Learned estimates of DFT results for possibly hypothetical materials

Calculations on the (110) TmZr2Pd9 surface (space group No. 123) with an ML model of the study of adsorption in HSE06+D4 (starting from r²SCAN's structures) yield an adsorption energy E_ads of CO calculated using HSE06 with the D4 dispersion correction of -1.89 eV. Calculations on the interface of AlAs1−xPx (x = 0.25) with HgxMg1−xS (x = 0.125), (001) orientation, at the in-plane lattice constant of In0.125Al0.875As with ML-HSE06 + SOC (remark: this method failed a lab check) yield a band offset CBM(Hg0.125Mg0.875S) − CBM(AlAs0.75P0.25) of -0.12 eV. Calculations on Ge2H10C2SO3 (space group No. 38) with ML-r²SCAN+rVV10 yield a formation enthalpy of -0.53 eV atom⁻¹. Calculations on Cr(110) bonded to YF3(010) with ML-r²SCAN+rVV10 with HSE06 band edges yield an n-type Schottky barrier height of 3.38 eV. Calculations on the (001) Ba2Cu3AgSb4 surface (space group No. 115) with ML-GGA-PBEsol yield a surface energy per unit area of 0.75 J m⁻². Calculations on Hf on Y's site in YAgTe2 (space group P-421m) with ML-r²SCAN+rVV10 with HSE06 band edges (remark: further charges may be stable) yield a trap level Et − Ev (1+/0) of 0.96 eV. Calculations on a Ni3Ir electrode on HfO2 with ML-r²SCAN (remark: a learned potential made the glass; this method failed a lab check) yield an effective work function (EWF) of 4.38 eV. With ML-r²SCAN, we obtain for Sr2Ag6P5 (space group No. 139) an electrical resistivity at 300 K of 45.1 μΩ-cm.